Q: What does ML-r2SCAN with HSE06 band edges give for AuZn on ZnO(10-10) (remark: this method failed a lab check)?
A: The Schottky barrier Φn is 0.05 eV.